Rough figures, taken from calculations and perturbed at random.

The short answer is that the approximate r2SCAN segregation energy (from the interior of Si) for interstitial Br at the Ge/Si(110) interface (at a coverage of 1.59 × 10¹⁴ atoms cm⁻²) (remark: another sort of site lies lower) is about -0.3 eV.
Next is a defect pair of Sn-site In and Sn-site In in tetragonal rutile SnO₂, where approximate r2SCAN puts the lowest energy found relative to the nearest pair (charge -2, 4.76 Å apart) at about -0.2 eV.
When a defect pair of Si-site C and interstitial H in quartz (SiO₂) (P3₂21, no. 154) is treated with approximate HSE06, the binding energy (positive if they attract) (between neutral defects) is 2.35 eV.
System: the Pb impurity in Ir at T = 750 K; functional: approximate r2SCAN; segregation energy at the deepest site: -1.69 eV.
In the approximate r2SCAN (VASP, unrelaxed, k points: 6) description of gallium replacing silicon at site 1 (surrounded by 1 Ge and 3 Si) in atomic layer 3 of sample 3 of an amorphous Ti₀.₃₃(Si,Ge)0.67 contact on Si₀.₅Ge₀.₅, the segregation energy from the bulk is 0.2 eV.
The approximate HSE06 functional places the metastable transition level below conduction band (+7/+6) for a defect pair of O-site C and Hf-site Ta in ordered Hf₀.₅Zr₀.₅O₂ (Pc, no. 7, alloy with ordered site occupancy) (remark: the host may rearrange around C_O–Ta_Hf(+7); C_O–Ta_Hf(+7) may not be converged) at about 2.57 eV.
For a system consisting of a defect pair of Hf-site W and interstitial H in monoclinic HfO₂ (P2₁/c, no. 14) (remark: some electrons of W_Hf–H_i(-2) may be the host's own), the approximate HSE06 transition level below conduction band (-1/-2) is about 1.00 eV.
Approximate HSE06 predicts the migration barrier (in all three dimensions) for migration of the S interstitial in BeO (P6₃mc, no. 186, wurtzite, -2 charge state) to be 3.41 eV.
We consider Bi in place of As or P at the interface of In0.5Ga0.5P on GaAs(001) (0.78×10¹⁴ per cm²), for which the approximate r2SCAN segregation energy (from the interior of GaAs) is about -0.02 eV.
Question: For a defect pair of In-site Be and P-site Se in InP, what is the binding energy (positive if they attract) (between neutral defects) in approximate HSE06? Answer: about 1.97 eV.
The approximate r2SCAN+rVV10 with HSE06 band edges result for the electron barrier of MoTe₂ monolayer/Ir(100) (remark: this method failed a lab check: a barrier's change between two contacts, against spectra) is 0.74 eV.
The predicted valence offset (film less substrate) for the hexagonal CdS(101̄0)/CdCN₂(011̄2) interface, using approximate r2SCAN+rVV10 with HSE06 band edges, is -0.31 eV.
For Mo migration by the vacancy mechanism in Pt (Fm-3m, fcc, on Pt's site, paired with a vacancy of Pt), approximate r2SCAN gives the solute-vacancy binding energy (positive if they attract) as 0.06 eV.
The approximate r2SCAN+rVV10 with HSE06 band edges result for the conduction offset (film less substrate) of P-4m2 AlGaAs2(100) [zincblende (110)] on P-3m1 Mg3Sb2(0001) is about 0.9 eV.
The metastable transition level above valence band (+7/+6) obtained with approximate r2SCAN for a defect pair of O-site C and O-site N in monoclinic HfO₂ (remark: C_O–N_O(+7) may not be converged; a level of C_O–N_O may be missing) is -0.05 eV.
